1. fischesserite (Ag<sub>3</sub>AuSe<sub>2</sub>), iron replacing selenium (Fe<sub>Se</sub>): ML-HSE06 (remark: further charges may be stable) charge-state transition level (+/0) referenced to the VBM 0.4 eV
2. CaYNi2P2 in P-3m1: ML-r2SCAN free-carrier plasma frequency 4.0 eV
3. Sr<sub>8</sub>Cr<sub>2</sub>N<sub>3</sub>O<sub>4</sub> in P-43m: ML-r2SCAN ΔH<sub>f</sub> -1.7 eV atom⁻¹
4. Cd<sub>2</sub>Zn<sub>2</sub>TeSe<sub>3</sub> in C2, silver replacing cadmium (Ag<sub>Cd</sub>): an ML model of the study of a defect (r2SCAN+rVV10, against HSE06's band edges, with one trapped carrier's self-interaction removed) (remark: further charges may be stable) defect formation energy at mid-gap under the most favorable growth conditions 0.5 eV
5. ZnBe31O32 in Fmm2: ML-r2SCAN ΔH<sub>f</sub> -2.9 eV atom⁻¹
6. junction between GaAs and In<sub>0.75</sub>Al<sub>0.25</sub>As<sub>0.875</sub>Sb<sub>0.125</sub> (substrate: InAs(001)): ML-HSE06 + SOC (remark: this method failed a lab check) E<sub>v</sub>(first layer) - E<sub>v</sub>(second layer) 0.3 eV
7. RbTlY2S4 in P-6m2, Y on S's site: ML-HSE06 (remark: further charges may be stable) charge-state transition level (0/-) referenced to the VBM 2.1 eV
8. Ni(110)/1L MoSSe (Se side down) contact: ML-r2SCAN+rVV10 with HSE06 band edges (remark: this method failed a lab check) φ<sub>Bn</sub> 0.9 eV
9. AsTe<sub>2</sub> in C2: ML-r2SCAN+D4 estimated VBM–CBM gap 0.5 eV
10. double-layer BiSe<sub>2</sub>: ML-r2SCAN+rVV10 (remark: this method failed a lab check) W<sub>sep</sub> 0.34 J m-2
11. Sc<sub>7</sub>Ni<sub>2</sub>S<sub>2</sub> in Imm2, (011) face: ML-r2SCAN specific surface energy 1.2 J m-2
12. RuGa2 in Fddd: ML-r2SCAN electronic dielectric constant 26
13. Ca<sub>3</sub>Ti<sub>2</sub>Bi<sub>3</sub> in P4/nbm, (001) face: ML-r2SCAN specific surface energy 0.4 J m-2
14. TiN(100) (Fm-3m) on top of PbTiO<sub>3</sub>(100) (P4mm): ML-r2SCAN+rVV10 with HSE06 band edges (remark: this method failed a lab check) φ<sub>Bn</sub> 0.2 eV
15. HgZnNiF<sub>6</sub> in P-31c, at 300 kelvin: ML-r2SCAN+U κ<sub>L</sub> (isotopically pure) 2.8 W/mK
16. junction between Ga<sub>0.875</sub>In<sub>0.125</sub>As and Zn<sub>0.625</sub>Cd<sub>0.375</sub>S<sub>0.8125</sub>Se<sub>0.1875</sub> (substrate: ZnSe(110)): ML-HSE06 + SOC (remark: this method failed a lab check) E<sub>v</sub>(first layer) - E<sub>v</sub>(second layer) 1.4 eV
17. Hf<sub>2</sub>N<sub>2</sub>Se in P-3m1: ML-r2SCANh ΔH<sub>f</sub> -1.9 eV atom⁻¹
18. In<sub>3</sub>S<sub>2</sub>Se in I4/mmm: ML-r2SCAN+rVV10 free-carrier plasma frequency 5.5 eV
19. PdSb on amorphous Al2O3: ML-r2SCAN (remark: a learned potential made the glass) work of separation with slabs frozen at the interface geometry 0.2 J m-2
20. BaIrBr6 in C2/c: ML-HSE06 estimated VBM–CBM gap 0.7 eV
21. Ir<sub>3</sub>Mg<sub>8</sub> in C2/m: ML-r2SCAN estimated VBM–CBM gap 0.0 eV
22. C16H16HgCl2O8Ni2 in P-1: ML-r2SCAN+rVV10 effective mass of holes 9 m_e
23. CsMgRhCl<sub>6</sub> in P4<sub>1</sub>: ML-r2SCAN+rVV10 effective mass of holes 9 m_e
24. CaMgBe4N4 in Cc: ML-r2SCAN shear modulus μ 121 GPa